Approximate values from a learned model for real and hypothetical materials:

ML-DFT (r2SCAN) run on Zr3Co2 (P4/mbm) finished: enthalpy of formation = -0.12 eV per atom
ML-DFT (r2SCAN) run on SrSn(SO4)2 (P-3) finished: electronic part of the relative permittivity at the r²SCAN level = 3.00
an ML model of a dielectric-dependent hybrid + SOC run on La0.5Y0.5Al0.5In0.5O3/LaAlO3 heterojunction on AgNbO3(001) (remark: this method failed a lab check) finished: valence band offset ΔE_v (positive if lower in LaAlO3) = -0.29 eV
ML-r²SCAN+U run on tetragonal NiSbO4 (I41md) finished: plasma frequency = 0.60 eV
ML-r²SCAN+U+rVV10 run on tetragonal Cu2BiLa3O8 (P4mm) finished: estimated bandgap = 0.52 eV
ML-r²SCAN+rVV10 run on tetragonal CdIn2S4 (cadmium indium sulfide) (P-42m) finished: bulk modulus B = 39.0 GPa
an ML model of the study of adsorption in HSE06+D4 (starting from r²SCAN's structures) run on monoclinic Fe2La3 (C2/m), (10-1) face finished: energy of adsorption of hydrogen from D4-corrected HSE06 = -0.91 eV
ML-r²SCAN+rVV10 run on tetragonal GeCdS2 (I-42d), temperature: 300 finished: r2SCAN-BTE orientationally averaged lattice thermal conductivity at 300 K in the isotopically pure limit = 2.44 W/(m·K)
an ML model of a learned potential run on amorphous As84Al16 oxynitride with 19% N finished: ρ = 3.78 g cm⁻³
ML-r²SCAN with HSE06 band edges run on RuAl on top of 6H-SiC(0001) (remark: this method failed a lab check) finished: electron injection barrier = 1.38 eV
ML-DFT (r2SCAN) run on Ir-doped Al at 700 K finished: Gibbs free energy of grain boundary segregation = -0.62 eV
ML-DFT (r2SCAN) run on tetragonal Ba3MgSi3TePd12 (I4122), (100) face finished: workfunction = 3.42 eV
ML-r²SCAN+rVV10 with HSE06 band edges run on Ce(001) on LiGaO2(100) (β-NaFeO2 structure) finished: electron injection barrier = 0.63 eV
ML-DFT (r2SCAN) run on tetragonal Ni2PbO4 (I41/a), (101) face finished: workfunction = 5.18 eV
ML-r²SCAN on a learned potential's paths run on orthorhombic BeMg3Yb2Sr6Te12 (Pnma), V_Mg migration, ion charge: 2, path: the easiest finished: E_mig = 1.30 eV
ML-r²SCAN+U run on monoclinic MnLa2SrO6 (C2/c), lanthanum–manganese anti-site defect pair, charge: 0 finished: swap energy ΔE_swap for two nearby atoms = 3.40 eV